Estimated by a model fitted to DFT

theta-Al<sub>2</sub>O<sub>3</sub> (space group C2/m), Ag replacing Al complexed with Ga replacing Al; ML-predicted HSE; binding energy (energy cost of separating the pair) for Ag<sub>Al</sub><sup>-1</sup> + Ga<sub>Al</sub><sup>0</sup> -> (Ag<sub>Al</sub>-Ga<sub>Al</sub>)<sup>-1</sup> 0.01 eV
4H-SiC, In replacing Si complexed with N replacing C; ML-estimated HSE; binding energy (energy cost of separating the pair) for In<sub>Si</sub><sup>-1</sup> + N<sub>C</sub><sup>+1</sup> -> (In<sub>Si</sub>-N<sub>C</sub>)<sup>0</sup> 1.14 eV
zinc-blende GaAs (space group F-43m), Sn on Ga's site next to interstitial Be; estimated HSE; binding energy (energy cost of separating the pair) for Sn<sub>Ga</sub><sup>+1</sup> + Be<sub>i</sub><sup>0</sup> -> (Sn<sub>Ga</sub>-Be<sub>i</sub>)<sup>+1</sup> 0.22 eV
cubic BAs (space group F-43m), F replacing As complexed with N replacing As; surrogate HSE; binding energy (energy cost of separating the pair) for F<sub>As</sub><sup>+1</sup> + N<sub>As</sub><sup>0</sup> -> (F<sub>As</sub>-N<sub>As</sub>)<sup>+1</sup> 0.72 eV
monoclinic HfO2 (space group P21/c), Li on Hf's site next to interstitial N; ML-HSE; binding energy (energy cost of separating the pair) for Li<sub>Hf</sub><sup>-3</sup> + N<sub>i</sub><sup>+1</sup> -> (Li<sub>Hf</sub>-N<sub>i</sub>)<sup>-2</sup> 2.16 eV
zinc-blende Si<sub>0.5</sub>Ge<sub>0.5</sub>, O replacing Si complexed with S replacing Ge, ordered alloy; surrogate HSE; binding energy (energy cost of separating the pair) for O<sub>Si</sub><sup>0</sup> + S<sub>Ge</sub><sup>0</sup> -> (O<sub>Si</sub>-S<sub>Ge</sub>)<sup>0</sup> 2.53 eV
GaN, I replacing N complexed with the Cu interstitial; ML-estimated HSE; binding energy (energy cost of separating the pair) for I<sub>N</sub><sup>+2</sup> + Cu<sub>i</sub><sup>+1</sup> -> (I<sub>N</sub>-Cu<sub>i</sub>)<sup>+3</sup> -0.63 eV
sphalerite (ZnS), Mg replacing Zn complexed with Zr replacing Zn; ML-predicted HSE; binding energy (energy cost of separating the pair) for Mg<sub>Zn</sub><sup>0</sup> + Zr<sub>Zn</sub><sup>+2</sup> -> (Mg<sub>Zn</sub>-Zr<sub>Zn</sub>)<sup>+2</sup> 0.08 eV
ZrSiO4 (space group I41/amd), Ba on Si's site next to La on Si's site; estimated HSE; binding energy (energy cost of separating the pair) for neutral defects -0.9 eV
ZnTe, O replacing Te complexed with the C interstitial; ML-HSE; binding energy (energy cost of separating the pair) for n-type limit, E<sub>F</sub> = E<sub>c</sub> 0.79 eV
quartz-type GeO<sub>2</sub>, F replacing O complexed with Zn replacing Ge; surrogate HSE; binding energy (energy cost of separating the pair) for F<sub>O</sub><sup>+1</sup> + Zn<sub>Ge</sub><sup>-2</sup> -> (F<sub>O</sub>-Zn<sub>Ge</sub>)<sup>-1</sup> 2.8 eV
diamond (C), substitutional As complexed with the K interstitial; estimated HSE; binding energy (energy cost of separating the pair) for p-type limit, E<sub>F</sub> = E<sub>v</sub> -1.36 eV
ordered Hf<sub>0.5</sub>Zr<sub>0.5</sub>O<sub>2</sub> (space group Pc), As replacing Hf complexed with S replacing O, ordered alloy; ML-HSE; binding energy (energy cost of separating the pair) for As<sub>Hf</sub><sup>-3</sup> + S<sub>O</sub><sup>0</sup> -> (As<sub>Hf</sub>-S<sub>O</sub>)<sup>-3</sup> 1.13 eV
bixbyite In<sub>2</sub>O<sub>3</sub>, Ca replacing In complexed with a missing O atom; ML-HSE; binding energy (energy cost of separating the pair) for neutral defects 2.93 eV
anatase (TiO<sub>2</sub>), F replacing O complexed with Si replacing Ti; ML-predicted HSE; binding energy (energy cost of separating the pair) for Fermi level at the host's own trapped hole's level -0.01 eV
rhombohedral perovskite LaAlO<sub>3</sub>, Y replacing Al complexed with the Fe interstitial; ML-predicted HSE; binding energy (energy cost of separating the pair) for p-type limit, E<sub>F</sub> = E<sub>v</sub> -0.02 eV
monoclinic ZrO<sub>2</sub>, In replacing Zr complexed with Sc replacing Zr; surrogate HSE; binding energy (energy cost of separating the pair) for In<sub>Zr</sub><sup>0</sup> + Sc<sub>Zr</sub><sup>0</sup> -> (In<sub>Zr</sub>-Sc<sub>Zr</sub>)<sup>0</sup> 1.02 eV
beta-Si<sub>3</sub>N<sub>4</sub> (space group P6<sub>3</sub>/m), Lu replacing Si complexed with the O interstitial; ML-HSE; binding energy (energy cost of separating the pair) for Lu<sub>Si</sub><sup>+1</sup> + O<sub>i</sub><sup>0</sup> -> (Lu<sub>Si</sub>-O<sub>i</sub>)<sup>+1</sup> 1.37 eV
hexagonal La2O3 (space group P-3m1), C on La's site next to C on La's site; ML-predicted HSE; binding energy (energy cost of separating the pair) for C<sub>La</sub><sup>-4</sup> + C<sub>La</sub><sup>-4</sup> -> (C<sub>La</sub>-C<sub>La</sub>)<sup>-8</sup> -0.01 eV
GaP, Ba replacing Ga complexed with O replacing P; estimated HSE; binding energy (energy cost of separating the pair) for neutral defects 2.87 eV
h-BN, Hf replacing B complexed with the Cu interstitial; ML-estimated HSE; binding energy (energy cost of separating the pair) for p-type limit, E<sub>F</sub> = E<sub>v</sub> -0.9 eV
2H-MoS<sub>2</sub> (space group P6<sub>3</sub>/mmc), Zr replacing Mo complexed with a missing S atom; ML-predicted HSE; binding energy (energy cost of separating the pair) for Zr<sub>Mo</sub><sup>-2</sup> + v<sub>S</sub><sup>0</sup> + 2 h⁺ -> (Zr<sub>Mo</sub>-v<sub>S</sub>)<sup>0</sup> 0.52 eV
InP, C replacing P complexed with Ta replacing In; ML-HSE; binding energy (energy cost of separating the pair) for neutral defects 1.67 eV
cubic Sc2O3 (space group Ia-3), C on O's site next to a vacancy of Sc; estimated HSE; binding energy (energy cost of separating the pair) for C<sub>O</sub><sup>+4</sup> + v<sub>Sc</sub><sup>-3</sup> -> (C<sub>O</sub>-v<sub>Sc</sub>)<sup>+1</sup> 5.34 eV
InGaZnO<sub>4</sub> (space group P2/m), Ga-on-Zn antisite defect complexed with Mg replacing Zn, ordered alloy; ML-predicted HSE; binding energy (energy cost of separating the pair) for Ga<sub>Zn</sub><sup>+1</sup> + Mg<sub>Zn</sub><sup>0</sup> -> (Ga<sub>Zn</sub>-Mg<sub>Zn</sub>)<sup>+1</sup> 0 eV
quartz (SiO<sub>2</sub>) (space group P3<sub>2</sub>21), Ca replacing Si complexed with Ca replacing Si; ML-HSE; binding energy (energy cost of separating the pair) for Ca<sub>Si</sub><sup>0</sup> + Ca<sub>Si</sub><sup>0</sup> -> (Ca<sub>Si</sub>-Ca<sub>Si</sub>)<sup>0</sup> 3.8 eV
sinoite (Si<sub>2</sub>N<sub>2</sub>O), La replacing Si complexed with an O-on-N antisite defect; ML-estimated HSE; binding energy (energy cost of separating the pair) for La<sub>Si</sub><sup>0</sup> + O<sub>N</sub><sup>+1</sup> -> (La<sub>Si</sub>-O<sub>N</sub>)<sup>+1</sup> 1.56 eV
2H-WS<sub>2</sub> (space group P6<sub>3</sub>/mmc), Li interstitial complexed with a W interstitial; surrogate HSE; binding energy (energy cost of separating the pair) for Li<sub>i</sub><sup>+1</sup> + W<sub>i</sub><sup>-1</sup> -> (Li<sub>i</sub>-W<sub>i</sub>)<sup>0</sup> 0.71 eV
α-SnO, missing O atom complexed with the Cr interstitial; ML-HSE; binding energy (energy cost of separating the pair) for E<sub>F</sub> = E<sub>v</sub> + E<sub>g</sub>/2 1 eV
Ge, substitutional Pd complexed with the H interstitial; surrogate HSE; binding energy (energy cost of separating the pair) for n-type limit, E<sub>F</sub> = E<sub>c</sub> 0.98 eV
rutile SnO<sub>2</sub>, Cl replacing O complexed with a missing O atom; ML-predicted HSE; binding energy (energy cost of separating the pair) for n-type limit, E<sub>F</sub> = E<sub>c</sub> 0.42 eV
MgO (space group Fm-3m), interstitial C next to interstitial Fe; surrogate HSE; binding energy (energy cost of separating the pair) for neutral defects 1.91 eV